A fitted model's guesses for real and hypothetical materials.

Q: What does ML-DFT-PBEsol give for the Mn6Ag(001) surface [Cmcm]?
A: The work function φ is 4.47 eV.

Task: estimate the ML-DFT-r2SCAN result for the (010) surface of HfPdAg [Cmcm].
Answer: work function φ 4.30 eV